Rough figures, taken from calculations and perturbed at random

approximate HSE06 predicts that a vacancy on the oxygen sublattice neighboring an interstitial hydrogen atom in bixbyite Y2O3 has a (1-/2-) charge transition level above the VBM of 5.14 eV.
approximate HSE06 predicts that magnesium incorporated on the hafnium sublattice neighboring sulfur incorporated on the oxygen sublattice in monoclinic HfO2 in P21/c (remark: Mg_Hf–S_O(+4) may not be converged) has a (4+/2+) charge transition level above the VBM of 1.16 eV.
approximate HSE06 predicts that gallium incorporated on the zirconium sublattice neighboring silicon incorporated on the zirconium sublattice in m-ZrO2 (remark: some electrons of Ga_Zr–Si_Zr(-3) may be the host's own; the host may rearrange around Ga_Zr–Si_Zr(-3); some electrons of Si_Zr(-2) may be the host's own) has a pairing energy (isolated defects minus complex) for Fermi level at the conduction band minimum of 0.35 eV.